Machine-learning estimates for possibly hypothetical materials.

At the ML-r²SCAN+rVV10 level, non-crystalline Ge-doped PbO (12 cation % Ge) (remark: a learned potential made the glass) shows an elastic modulus of 31 GPa.